Output of a DFT surrogate (not calculations):

LaCo4Cu (space group P-6m2)
functional: ML-r2SCAN
shear modulus G: 40 GPa

Sr3LaAl16V8Ag2 (space group P4/mmm)
functional: ML-PBEsol
electron-phonon resistivity at 300 K: 74 μΩ cm

Bi24V2O41 (space group C2)
functional: ML-r2SCAN
E_f: -1.5 eV/atom

Ca2ZrO4 (space group P4122), (001) surface
functional: ML-r2SCAN
surface energy γ: 1.1 J/m2

Ba3Sb2P (space group P-62m), (11-20) surface, from the bulk band edges
functional: ML-HSE06
E_vac − E_VBM: 2.5 eV

ZnPtLu2O6 (space group Cmmm), Zn vacancy hopping, path: the easiest
functional: ML-r2SCAN on a learned potential's paths
migration barrier: 1.1 eV

Na2LaYS4 (space group P2/m), at 300 K
functional: ML-r2SCAN
lattice contribution to thermal conductivity in the isotopically pure limit: 2.7 W/mK

In0.5Ga0.5As0.5625Sb0.4375/GaSb interface, pseudomorphic on GaSb(110)
functional: ML-HSE06 with spin–orbit coupling
remark: this method failed a lab check
band offset CBM(GaSb) − CBM(In0.5Ga0.5As0.5625Sb0.4375): 0.6 eV